# Learned estimates of DFT results for materials that may not exist (not first-principles results)

junction between Ga0.5625In0.4375P and In0.0625Al0.625Ga0.3125As grown on GaAs(001) / ML-HSE06 with spin–orbit coupling (remark: this method failed a lab check) / CBO (In0.0625Al0.625Ga0.3125As − In0.4375Ga0.5625P): 0.11 eV
junction between Ga0.875In0.125As and AlAs grown on In0.375Al0.625As(001) / ML-HSE06 with spin–orbit coupling (remark: this method failed a lab check) / CBO (AlAs − In0.125Ga0.875As): 0.43 eV
junction between Ga0.375Al0.625As and AlSb0.3125As0.6875 grown on In0.375Al0.625As(110) / ML-HSE06 with spin–orbit coupling (remark: this method failed a lab check) / CBO (AlAs0.6875Sb0.3125 − Al0.625Ga0.375As): 0.04 eV
junction between Ga0.6875In0.3125Sb and In0.875Ga0.125As0.875Sb0.125 grown on AlSb(001) / ML-HSE06 with spin–orbit coupling (remark: this method failed a lab check) / CBO (In0.875Ga0.125As0.875Sb0.125 − In0.3125Ga0.6875Sb): -0.73 eV